These notes report only estimates from a machine-learned model of what the named methods would give, not calculations or measurements. Some random noise has been added.

Modelling Ga(010) in contact with NiSi2(110) (fluorite structure) across an interface containing an amount of carbon equivalent to 1.38 ML (remark: not checked against measurements) with estimated DFT-r2SCAN, one finds that the work of separation is about 0.9 J/m².
Density functional theory with estimated r2SCAN+rVV10 puts the work of adhesion (energy per area to part the interface into relaxed surfaces, leaving the impurity where the energy is lower) for Mo2C(101) (ζ-Fe2N structure) coated with Pd(111), with nitrogen impurities at 9.4e14 cm⁻² at the boundary (remark: this method has passed no lab check, and failed one on pairs that react) at 2.18 J/m².
What does estimated DFT-r2SCAN give for the segregation energy (energy change on moving the dopant from inside the semiconductor to its most stable interface site) of an extra palladium atom between lattice sites in the interfacial region of Ti2Cu3/Si(100) (remark: an idealized interface)? -2.2 eV.
The relaxed separation work that estimated r2SCAN+rVV10 assigns to the Al(111)/MgF2(110) (rutile structure) junction incorporating 8.8 carbon atoms per square nanometre (remark: this method failed a lab check: a work of adhesion's change between two substrates) is 0.54 J/m².
In estimated DFT-HSE06, the capture energy (drop in energy on adding one neutral interstitial to the neutral cluster) associated with the defect in Si-I made by adding the C_i defect to a dopant-vacancy complex of composition SnV is 5.1 eV.
The segregation energy (minimum dopant energy over interface sites minus its energy within the semiconductor) for the aluminum interstitial at the interface of Si(100) with an overlayer of a-Sc0.9Hf0.1O1.55 (remark: an idealized interface; a learned potential made the glass), according to estimated DFT-r2SCAN, is about -4.0 eV.
At the estimated DFT-HSE06 level, the pair binding energy for neutral pair from neutral constituents (positive if bound) for the hafnium–zinc complex (Hf$_{i}$–Zn$_{W}$) in 2H-tungsten diselenide is 4.5 eV.
The estimated r2SCAN+rVV10 value of the relaxed separation energy per unit area for an interface holding 5.4e14 atoms/cm² of silicon between Cu(111) and YF3(010) (β-YF3 structure) (remark: this method failed a lab check: a work of adhesion's change between two substrates) is about 0.36 J/m².
In this work, the pair binding energy (> 0 is attractive) for neutral pair from neutral constituents for Ba on In's site next to interstitial Pt in zinc-blende InP (F-43m) at the estimated DFT-HSE06 level is 1.8 eV.
In the case of the Ru_{Ge}–Au_{i} center in diamond-cubic Ge (No. 227), the binding energy of the complex (> 0 is attractive) for neutral pair from neutral constituents from estimated DFT-HSE06 is about 1.0 eV.
Checked the estimated r2SCAN+rVV10 work of separation (relaxed separated slabs minus the joined interface, per unit area, with the impurity on its preferred side) for YF3(010) (β-YF3 structure) coated with Cu(111), with 2.7 atoms of oxygen per square nanometre at the boundary (remark: this method failed a lab check: a work of adhesion's change between two substrates) and got about 0.8 J/m².
The predicted relaxed work of separation (impurity left on the energetically preferred surface) for B-ended HfB2(0001) (aluminium diboride structure) coated with Sb(0001), with hydrogen impurities at 6.9e14 cm⁻² at the boundary (remark: this method has passed no lab check, and failed one on pairs that react), using estimated r2SCAN+rVV10, is 0.4 J/m².
